Task: estimate the ML-r2SCAN result for Gd5Si17N13O20 (Pbcn) (remark: without LO-TO splitting).
Answer: highest zone-center phonon 1272 cm-1

Task: estimate the ML-r2SCAN result for RbAg3Se2 (C2/m) (remark: without LO-TO splitting).
Answer: highest zone-center phonon 174 cm-1

Q: What does ML-r2SCAN give for orthorhombic Ba2CaO3 (Fddd, orthorhombic) (remark: without LO-TO splitting)?
A: The highest zone-center phonon is 431 cm-1.

Task: estimate the ML-r2SCAN result for tetragonal Hf2ZrHg4Bi4 (I-42m, tetragonal) (remark: without LO-TO splitting).
Answer: highest zone-center phonon 177 cm-1